# Surrogate-model predictions (not simulated directly)

Compound & Space group & System & Method & Remark & Result \\
\hline
cubic Sb$_{3}$NbO$_{4}$ & No. 215 & paired Sb-on-Nb and Nb-on-Sb antisites, charge: 0 & ML-DFT-r2SCAN & - & E$_{f}$ (close antisite pair) 3.3 eV \\
Ir(111) on KMgF3(110) (cubic perovskite structure) & - & - & ML-r2SCAN+rVV10 with HSE06 band edges & - & E$_{c}$ − E$_{F}$ at the interface 4.1 eV \\
monolayer MoTe2 on AuIn2(111) & - & - & ML-r2SCAN+rVV10 with HSE06 band edges & this method failed a lab check & E$_{c}$ − E$_{F}$ at the interface 0.5 eV \\
non-crystalline 43.9Ta$_{2}$O$_{5}$·56.1HfO$_{2}$ & - & - & ML-r2SCAN with HSE06's shift & a learned potential made the glass; this method failed a lab check & estimated optical band gap (Tauc) 4.8 eV \\
C5H7N2O3PZn & P21/c & (100) surface, from the bulk band edges & ML-DFT-HSE06 & - & ionization potential (IP) 6.6 eV \\
PbSnS3 & C2/c & - & ML-DFT-HSE06 & - & estimated band gap 1.9 eV \\
La2Zn5Pb & Cmcm & - & ML-DFT-r2SCAN & - & formation energy per atom -0.5 eV/atom \\
monoclinic YScGeO$_{5}$ & No. 14 & - & ML-DFT-r2SCAN & - & high-frequency dielectric constant 3.7 \\
tetragonal LiGaRe$_{2}$Si$_{3}$N$_{8}$ & No. 119 & - & ML-DFT-r2SCAN & - & bulk modulus 231 GPa \\
P63/mmc Mg(0001) on Pm-3m SrTiO3(100) & - & - & ML-r2SCAN+rVV10 with HSE06 band edges & this method failed a lab check & E$_{c}$ − E$_{F}$ at the interface 0.1 eV \\
orthorhombic Pt$_{2}$TiAl & No. 47 & - & ML-DFT-r2SCAN & - & bulk modulus 206 GPa \\
rhombohedral Bi$_{2}$Te$_{2}$S & No. 166 & H$_{i}$ defect & ML-r2SCAN+rVV10 with HSE06 band edges & further charges may be stable & trap level E$_{t}$ − E$_{v}$ (+1/0) 0.7 eV \\